La9MnRuS5Se4 in I4/m, #87 by ML-hybrid DFT (HSE06) → estimated band gap 0.00 eV
Sc2Pd2O7 in P21/m, (001) surface by ML-r²SCAN+rVV10 → surface formation energy 1.66 J m-2
LaScO3–PbSn0.5Ti0.5O3 heterointerface grown on GdScO3(001) by an ML model of a dielectric-dependent hybrid with spin–orbit coupling (remark: this method failed a lab check) → CBO (PbSn0.5Ti0.5O3 − LaScO3) -2.26 eV
Mn in Pm-3n, #223, dilute limit of Ga doping by ML-DFT (r2SCAN) → ΔH_sol (elemental solute reference) -0.58 eV